a-SiWON (31.6 at.% Si, 4.7 at.% W, 36.3 at.% O and 27.4 at.% N)
functional: ML-r2SCAN+rVV10
remark: a learned potential made the glass
density: 3.54 g/cm³

junction between Sr0.5Ba0.5TiO3 and SrTi0.5Sn0.5O3 grown on CaTiO3(001)
functional: an ML model of a dielectric-dependent hybrid + SOC
remark: this method failed a lab check
electron barrier from the first layer into the second: 1.37 eV

Be4SiC3 [I-4m2, no. 119]
functional: ML-r²SCAN
estimated band gap: 1.22 eV

SrLaMnSbO6 [P21], neutral O vacancy, O-rich
functional: ML-r2SCAN+U
formation energy: 4.24 eV